Within ML-r2SCAN, CeScO$_{2}$S (P4mm) is found to have a magnetization M of 0.18 μ_B/atom.
Within ML-r2SCAN, Sr12Nb3Sn6N7 (I4/mmm) is found to have an electrical resistivity times electron mean free path (ρ·λ) for transport along the best axis of 41 ×10⁻¹⁶ Ω m².